Compound & Space group & Method & Log moment slope with log volume \\
\hline
Ac2NNi4Ga3 & P-4m2 & ML-DFT-r2SCAN & 3.1 \\
CaLaVCr2FeO11 & R3m & ML-r2SCAN+U & 0.3 \\
Ta5Mo4Ni & P4/mmm & ML-DFT-r2SCAN & 4.5 \\
CrSO4 & I-43m & ML-r2SCAN+rVV10 & 0.1 \\
SrEu2CuO5 & Pnma & ML-DFT-r2SCAN & 0.1 \\
ThHf2Rh4Ni & C2/m & ML-DFT-r2SCAN & 4.5 \\
BaMnFe & Pnma & ML-DFT-r2SCAN & 0.4 \\
VNi15 & P4/mmm & ML-DFT-r2SCAN & 1.3 \\